KTlMg₂Si₄O₁₀F₂ (C2, #5) by ML-DFT-r2SCAN -> incompressibility 69 GPa
Rb₃B₆O₁₀Cl (R3m, #160) by ML-HSE06 with spin-orbit coupling where it matters, averaged at 300 K, over all directions -> direction-averaged hole mass from HSE06 10.6 mₑ
Hg₀.₁₈₇₅Mg₀.₈₁₂₅Se–AlAs₀.₅₆₂₅P₀.₄₃₇₅ heterointerface on AlAs₀.₅P₀.₅(001) by ML-HSE06+SOC (remark: this method failed a lab check) -> conduction band discontinuity ΔEc (positive if higher in the second layer) 0.21 eV
Rb2TlBO3 (P213) by ML-DFT-HSE06 -> predicted band gap 4.02 eV
alpha-BaZn₂P₂, Ba vacancy by ML-r2SCAN with HSE06 band edges (remark: further charges may be stable) -> acceptor ionization energy (0/1−) 0.02 eV
Ba₂Cu₈MoO₉ (C2/c, #15) by ML-DFT-HSE06 -> clamped-ion dielectric permittivity ε(∞) 4.91
amorphous Sc0.5Mg0.5O0.76N0.33 on GaN by ML-r2SCAN with hybrid band edges (remark: a learned potential made the glass; this method failed a lab check) -> conduction band offset (CBO, barrier for electrons) 0.89 eV
non-crystalline Si₀.₅₄Sr₀.₂Na₀.₁₈Y₀.₀₈Ox by ML-r2SCAN+rVV10 (remark: a learned potential made the glass) -> tensile modulus 63 GPa